A machine-learned model estimated all of the following values to approximate the stated functional; they are not calculations or measurements. Some random noise has been added.

Property: association energy for neutral pair from neutral constituents (> 0 is attractive); system: the Cl–B complex (Cl_i–B_i) in diamond-cubic Ge (Fd-3m); estimated DFT-HSE06 value: 1.3 eV.
The estimated DFT-HSE06 result for the complex binding energy (> 0 is attractive) for neutral defects of the B-B pair (B_{i}–B_{Ge}) in Ge is about 1.73 eV.
Result for the vacancy-Be pair (V<sub>Zn</sub>–Be<sub>Zn</sub>) in cubic ZnS, estimated DFT-HSE06 level, complex binding energy (isolated defects minus complex) for neutral pair from neutral constituents: 0.16 eV.
For the complex formed by a P substitutional on Se and a Sn substitutional on Zn in cubic zinc selenide, we find the estimated DFT-HSE06 binding energy (> 0 is attractive) for neutral defects to be 3.3 eV.
As for substitutional S placed at the amorphous Ho<sub>2</sub>Si<sub>2</sub>O<sub>7</sub>-on-Si(001) interface (remark: an idealized interface; a learned potential made the glass), the segregation energy per atom (most stable interface position minus a position inside the semiconductor) with estimated DFT-r2SCAN comes out at -1.5 eV.
